Estimated by a model fitted to DFT

Compound; Symmetry; System; Theory; Result
GaN (gallium nitride); -; Kᵢ-La_Ga associate; surrogate hybrid DFT (HSE06); association energy (positive = bound) for neutral pair from neutral constituents 0.17 eV
baddeleyite-type hafnium oxide; -; Cᵢ-I_O associate; ML-predicted hybrid DFT (HSE06); association energy (positive = bound) for I_O³⁺ + Cᵢ⁴⁺ → (I_O–Cᵢ)⁷⁺ -1.83 eV
m-zirconia; -; Y_Zr-K_Zr associate; estimated hybrid DFT (HSE06); association energy (positive = bound) for EF at the CBM -0.43 eV
corundum (alumina); -; Li_Al-Be_Al associate; surrogate hybrid DFT (HSE06); association energy (positive = bound) for EF at the VBM -0.08 eV
AlN (aluminum nitride); -; Cl_N-Ca_Al associate; ML-predicted hybrid DFT (HSE06); association energy (positive = bound) for EF at midgap 1.46 eV
4H-SiC; P63mc; B on Si's site next to Mg on Si's site; surrogate hybrid DFT (HSE06); association energy (positive = bound) for EF at midgap -0.44 eV
hexagonal boron nitride; -; Clᵢ-Mg_B associate; ML-estimated hybrid DFT (HSE06); association energy (positive = bound) for neutral pair from neutral constituents 4.16 eV
Si (silicon); -; Pt_Si-I_Si associate; estimated hybrid DFT (HSE06); association energy (positive = bound) for I_Si¹⁺ + Pt_Si⁰ → (I_Si–Pt_Si)¹⁺ 1.64 eV